{"compound": "Rb2Li2HfSe4", "space_group": "P21/c", "method": "ML-r2SCAN+rVV10", "average electron effective mass [m0]": 1.39}
{"compound": "CrMnGeO6", "space_group": "#102", "method": "ML-r2SCAN+U", "average electron effective mass [m0]": 7.6}
{"compound": "Tl2RbIF2", "space_group": "#11", "method": "ML-r2SCAN+rVV10", "average electron effective mass [m0]": 0.67}
{"compound": "Fe2CuCsBr8", "space_group": "#12", "method": "ML-r2SCAN+U+rVV10", "average electron effective mass [m0]": 10.0}
{"compound": "CdGd2O4", "space_group": "#12", "method": "ML-r2SCAN", "average electron effective mass [m0]": 0.52}
{"compound": "Gd2W3O12", "space_group": "P213", "method": "ML-r2SCAN", "average electron effective mass [m0]": 7.3}
{"compound": "Te2SeS4N2", "space_group": "#15", "method": "ML-r2SCAN+rVV10", "average electron effective mass [m0]": 0.74}
{"compound": "VCrF6", "space_group": "#148", "method": "ML-r2SCAN+U+rVV10", "average electron effective mass [m0]": 12.1}
{"compound": "YCN2F", "space_group": "#11", "method": "ML-r2SCAN", "average electron effective mass [m0]": 1.05}
{"compound": "Ta2MgN4", "space_group": "#13", "method": "ML-r2SCAN", "average electron effective mass [m0]": 0.60}
{"compound": "InMgLiF6", "space_group": "#150", "method": "ML-r2SCAN", "average electron effective mass [m0]": 0.63}
{"compound": "GaNiSm3S7", "space_group": "#173", "method": "ML-r2SCAN", "average electron effective mass [m0]": 6.1}
{"compound": "VAsO4F", "space_group": "#62", "method": "ML-r2SCAN+U", "average electron effective mass [m0]": 3.4}
{"compound": "H27C28N2Cl5O8", "space_group": "#2", "method": "ML-r2SCAN+rVV10", "average electron effective mass [m0]": 13.6}
{"compound": "ThSr3Na2S6", "space_group": "#12", "method": "ML-r2SCAN+rVV10", "average electron effective mass [m0]": 0.65}
{"compound": "VNbBa2RbCsS8", "space_group": "#15", "method": "ML-r2SCAN+rVV10", "average electron effective mass [m0]": 3.1}